Estimates from a network trained on simulations for known or invented materials:

Q: What does an ML model of a learned potential give for glassy Ga25Si9Sb10Se45S11 (at.%)?
A: The density is 4.28 g cm⁻³.

Q: What does an ML model of a learned potential give for glassy (Ta2O5)0.303(SiO2)0.497(La2O3)0.076(TiO2)0.124?
A: The density is 5.02 g cm⁻³.

Q: What does an ML model of a learned potential give for amorphous Si63La37 oxide?
A: The density is 3.90 g cm⁻³.

Task: estimate the ML model of a learned potential result for glassy Ge0.38Sc0.35Y0.27O1.01N0.454.
Answer: density 4.41 g cm⁻³

Q: What does an ML model of a learned potential give for glassy Al0.46Si0.34Sc0.2O1.113N0.371?
A: The density is 3.00 g cm⁻³.

Q: What does an ML model of a learned potential give for glassy (SrO)0.467(SiO2)0.222(Al2O3)0.111(TiO2)0.2?
A: The density is 3.68 g cm⁻³.

Q: What does an ML model of a learned potential give for glassy (SiO2)0.839(SrO)0.124(Ta2O5)0.036?
A: The density is 2.86 g cm⁻³.

Task: estimate the ML model of a learned potential result for amorphous Ta50Si50 oxynitride with 24% N.
Answer: density 5.05 g cm⁻³

Task: estimate the ML model of a learned potential result for glassy As43Te48S9 (at.%).
Answer: density 5.10 g cm⁻³

Q: What does an ML model of a learned potential give for glassy Ge12As23S65 (at.%)?
A: The density is 2.69 g cm⁻³.

Task: estimate the ML model of a learned potential result for glassy Si0.88Mg0.09Y0.03O1.007N0.592.
Answer: density 2.73 g cm⁻³

Q: What does an ML model of a learned potential give for glassy Ti30Te62S8 (at.%)?
A: The density is 4.93 g cm⁻³.